Surrogate-model predictions

a cubic ZrOS(100)/tetragonal AlInAs2(001) [zincblende (100)] junction was studied in estimated r2SCAN+rVV10, where its work of separation (WoS) equals 1.7 J m-2.